* CdAs2O6 (P-31m): ML-r2SCAN energy offset of the second conduction band from the first 3.54 eV
* Ca2Mg3Ir4Si (P-4m2): ML-r2SCAN ωp,max 3.74 eV
* Cu4TbB (P6/mmm): ML-r2SCAN shear wave velocity 2.60 km/s
* ordered Ho3GeSe1.5S0.5 (C2/m): ML-r2SCAN E-modulus 133 GPa